Machine-learning estimates, not calculations

| Compound | Theory | Remark | Result |
|---|---|---|---|
| Pm-3m K3AuO(100) on a R-3c Cr2O3(01-12) substrate | ML-r²SCAN+rVV10 | - | work of separation (WoS) 0.82 J/m2 |
| P4/mmm TiAlN2(001) [rock salt (100)] on a Pm-3m Ni3Si(110) substrate | ML-r²SCAN+rVV10 | - | work of separation (WoS) 3.66 J/m2 |
| Pnma PtSi(011) on a P2_12_12_1 BaSiO3(001) substrate | ML-r²SCAN+rVV10 | this method failed a lab check: work of separation | work of separation (WoS) 1.45 J/m2 |
| Pm-3m LiTl(110) on a Pm-3m ScAl3(110) substrate | ML-r²SCAN+rVV10 | - | work of separation (WoS) 1.51 J/m2 |
| P4_2/mnm IrO2(101) on a C2/m MgMoO4(110) substrate | ML-r²SCAN+rVV10 | this method failed a lab check: work of separation | work of separation (WoS) 1.39 J/m2 |
| I4/mmm WSi2(001) on a P6_3/mmc Nd(0001) substrate | ML-r²SCAN+rVV10 | - | work of separation (WoS) 3.43 J/m2 |
| Pm-3n Nb3Au(100) on P63/mmc Ti(0001) | ML-r²SCAN+rVV10 | - | work of separation (WoS) 4.42 J/m2 |
| Fm-3m Au(111) on a Pm-3m ScPt(111) substrate | ML-r²SCAN+rVV10 | - | work of separation (WoS) 3.19 J/m2 |
| P21/m NbSe3(001) on P63/mmc CrSb(0001) | ML-r²SCAN+rVV10 | - | work of separation (WoS) 1.67 J/m2 |
| R-3m PdCoO2(0001) on a P4_2/mnm CrO2(100) substrate | ML-r²SCAN+rVV10 | - | work of separation (WoS) 2.23 J/m2 |
| I4/mcm Ir3Si(101) on Pnma Ca2Sn(100) | ML-r²SCAN+rVV10 | this method failed a lab check: work of separation | work of separation (WoS) 2.46 J/m2 |
| P4/mmm TiAl(001) on an I4_1/amd ThCl4(101) substrate | ML-r²SCAN+rVV10 | this method failed a lab check: work of separation | work of separation (WoS) 1.18 J/m2 |
| Pm-3n W(111) on a P-3m1 CaMg2Sb2(0001) substrate | ML-r²SCAN+rVV10 | this method failed a lab check: work of separation | work of separation (WoS) 2.5 J/m2 |
| TiN(001) on Nb2O5(100) (B-type pentoxide structure) | ML-r²SCAN+rVV10 | this method failed a lab check: a work of adhesion's change between two substrates | interfacial cleavage energy 1.58 J/m2 |
| I4_1/amd Sn(110) on a Pm-3m TbHg(100) substrate | ML-r²SCAN+rVV10 | - | work of separation (WoS) 2.41 J/m2 |
| Cmcm Pd3S(001) on P63/mmc Ti(10-11) | ML-r²SCAN+rVV10 | - | work of separation (WoS) 4.36 J/m2 |